{"formula": "PbGeO₃–AgSb₀.₂₅Ta₀.₇₅O₃ heterointerface, coherently strained to (001)-oriented LSAT", "xc": "an ML model of a dielectric-dependent hybrid with spin–orbit coupling", "remark": "this method failed a lab check", "valence band offset ΔEv (positive if lower in the second layer) [eV]": 0.3}
{"formula": "LaScO3/LaSc0.5In0.5O3 on BiScO3(001)", "xc": "an ML model of a dielectric-dependent hybrid with spin–orbit coupling", "remark": "this method failed a lab check", "valence band offset ΔEv (positive if lower in the second layer) [eV]": 0.0}
{"formula": "β-Al₁.₅In₀.₂₅Ga₀.₂₅O₃–β-Al₀.₅In₀.₂₅Ga₁.₂₅O₃ heterointerface, coherently strained to (010)-oriented β-In₀.₂₅Ga₁.₇₅O₃", "xc": "an ML model of a dielectric-dependent hybrid with spin–orbit coupling", "remark": "this method failed a lab check", "valence band offset ΔEv (positive if lower in the second layer) [eV]": -0.3}
{"formula": "KSb₀.₅Ta₀.₅O₃–PbSnO₃ heterointerface, coherently strained to (001)-oriented Ba₀.₅Pb₀.₅HfO₃", "xc": "an ML model of a dielectric-dependent hybrid with spin–orbit coupling", "remark": "this method failed a lab check", "valence band offset ΔEv (positive if lower in the second layer) [eV]": -0.7}
{"formula": "β-Al₀.₅In₀.₂₅Ga₁.₂₅O₃–β-Al₁.₂₅In₀.₅Ga₀.₂₅O₃ heterointerface, coherently strained to (001)-oriented β-Al₁.₂₅Ga₀.₇₅O₃", "xc": "an ML model of a dielectric-dependent hybrid with spin–orbit coupling", "remark": "this method failed a lab check", "valence band offset ΔEv (positive if lower in the second layer) [eV]": 0.1}
{"formula": "Pb₀.₅Sr₀.₅HfO₃–LaAlO₃ heterointerface, coherently strained to (001)-oriented KTaO₃", "xc": "an ML model of a dielectric-dependent hybrid with spin–orbit coupling", "remark": "this method failed a lab check", "valence band offset ΔEv (positive if lower in the second layer) [eV]": 0.7}
{"formula": "BiGaO₃–Pb₀.₅Ba₀.₅HfO₃ heterointerface, coherently strained to (001)-oriented NaSbO₃", "xc": "an ML model of a dielectric-dependent hybrid with spin–orbit coupling", "remark": "this method failed a lab check", "valence band offset ΔEv (positive if lower in the second layer) [eV]": 0.3}
{"formula": "PbTiO3/Sr0.5Pb0.5Hf0.5Ti0.5O3 on LSAT(001)", "xc": "an ML model of a dielectric-dependent hybrid with spin–orbit coupling", "remark": "this method failed a lab check", "valence band offset ΔEv (positive if lower in the second layer) [eV]": 0.1}
{"formula": "NaTaO₃–BiGaO₃ heterointerface, coherently strained to (001)-oriented CaHfO₃", "xc": "an ML model of a dielectric-dependent hybrid with spin–orbit coupling", "remark": "this method failed a lab check", "valence band offset ΔEv (positive if lower in the second layer) [eV]": -1.0}
{"formula": "BaTi₀.₇₅Sn₀.₂₅O₃–BaSnO₃ heterointerface, coherently strained to (001)-oriented Ba₀.₅Sr₀.₅TiO₃", "xc": "an ML model of a dielectric-dependent hybrid with spin–orbit coupling", "remark": "this method failed a lab check", "valence band offset ΔEv (positive if lower in the second layer) [eV]": 0.6}
{"formula": "LaIn₀.₂₅Al₀.₇₅O₃–Pb₀.₅Ca₀.₅SnO₃ heterointerface, coherently strained to (001)-oriented SrTiO₃", "xc": "an ML model of a dielectric-dependent hybrid with spin–orbit coupling", "remark": "this method failed a lab check", "valence band offset ΔEv (positive if lower in the second layer) [eV]": -0.9}
{"formula": "Ba₀.₅Pb₀.₅Hf₀.₂₅Ti₀.₇₅O₃–SrTiO₃ heterointerface, coherently strained to (001)-oriented CaHfO₃", "xc": "an ML model of a dielectric-dependent hybrid with spin–orbit coupling", "remark": "this method failed a lab check", "valence band offset ΔEv (positive if lower in the second layer) [eV]": 0.4}
{"formula": "β-Al₁.₂₅In₀.₅Ga₀.₂₅O₃–β-Al₀.₇₅In₀.₅Ga₀.₇₅O₃ heterointerface, coherently strained to (010)-oriented β-Al₀.₂₅Ga₁.₇₅O₃", "xc": "an ML model of a dielectric-dependent hybrid with spin–orbit coupling", "remark": "this method failed a lab check", "valence band offset ΔEv (positive if lower in the second layer) [eV]": -0.2}
{"formula": "β-Ga₂O₃–β-Al₁.₂₅In₀.₅Ga₀.₂₅O₃ heterointerface, coherently strained to (010)-oriented β-Al₀.₇₅Ga₁.₂₅O₃", "xc": "an ML model of a dielectric-dependent hybrid with spin–orbit coupling", "remark": "this method failed a lab check", "valence band offset ΔEv (positive if lower in the second layer) [eV]": 0.1}
{"formula": "KNb₀.₂₅Ta₀.₇₅O₃–CaSn₀.₂₅Zr₀.₇₅O₃ heterointerface, coherently strained to (001)-oriented CaHf₀.₂₅Ti₀.₇₅O₃", "xc": "an ML model of a dielectric-dependent hybrid with spin–orbit coupling", "remark": "this method failed a lab check", "valence band offset ΔEv (positive if lower in the second layer) [eV]": 0.2}
{"formula": "β-Ga₁.₇₅In₀.₂₅O₃–β-In₀.₅Al₀.₅GaO₃ heterointerface, coherently strained to (010)-oriented β-Al₁.₅Ga₀.₅O₃", "xc": "an ML model of a dielectric-dependent hybrid with spin–orbit coupling", "remark": "this method failed a lab check", "valence band offset ΔEv (positive if lower in the second layer) [eV]": -0.3}
{"formula": "SrHfO₃–Sr₀.₅Pb₀.₅Zr₀.₇₅Ti₀.₂₅O₃ heterointerface, coherently strained to (001)-oriented LaInO₃", "xc": "an ML model of a dielectric-dependent hybrid with spin–orbit coupling", "remark": "this method failed a lab check", "valence band offset ΔEv (positive if lower in the second layer) [eV]": -1.3}
{"formula": "LaSc₀.₂₅Ga₀.₇₅O₃–Sr₀.₅Pb₀.₅Hf₀.₅Ti₀.₅O₃ heterointerface, coherently strained to (001)-oriented LaAlO₃", "xc": "an ML model of a dielectric-dependent hybrid with spin–orbit coupling", "remark": "this method failed a lab check", "valence band offset ΔEv (positive if lower in the second layer) [eV]": -1.1}
{"formula": "PbTiO₃–CaZrO₃ heterointerface, coherently strained to (001)-oriented Ba₀.₅Pb₀.₅TiO₃", "xc": "an ML model of a dielectric-dependent hybrid with spin–orbit coupling", "remark": "this method failed a lab check", "valence band offset ΔEv (positive if lower in the second layer) [eV]": 1.5}
{"formula": "KSb₀.₇₅Nb₀.₂₅O₃–KNbO₃ heterointerface, coherently strained to (001)-oriented SrTiO₃", "xc": "an ML model of a dielectric-dependent hybrid with spin–orbit coupling", "remark": "this method failed a lab check", "valence band offset ΔEv (positive if lower in the second layer) [eV]": -0.5}
{"formula": "SrHfO3/Sr0.5Pb0.5Zr0.75Sn0.25O3 on PrScO3(001)", "xc": "an ML model of a dielectric-dependent hybrid with spin–orbit coupling", "remark": "this method failed a lab check", "valence band offset ΔEv (positive if lower in the second layer) [eV]": -1.2}
{"formula": "BaGe₀.₂₅Ti₀.₇₅O₃–BiGaO₃ heterointerface, coherently strained to (001)-oriented SrTiO₃", "xc": "an ML model of a dielectric-dependent hybrid with spin–orbit coupling", "remark": "this method failed a lab check", "valence band offset ΔEv (positive if lower in the second layer) [eV]": -0.9}
{"formula": "LaGaO₃–Y₀.₅La₀.₅ScO₃ heterointerface, coherently strained to (001)-oriented NdScO₃", "xc": "an ML model of a dielectric-dependent hybrid with spin–orbit coupling", "remark": "this method failed a lab check", "valence band offset ΔEv (positive if lower in the second layer) [eV]": 0.0}
{"formula": "Bi₀.₅La₀.₅ScO₃–LaAlO₃ heterointerface, coherently strained to (001)-oriented SrTiO₃", "xc": "an ML model of a dielectric-dependent hybrid with spin–orbit coupling", "remark": "this method failed a lab check", "valence band offset ΔEv (positive if lower in the second layer) [eV]": 0.9}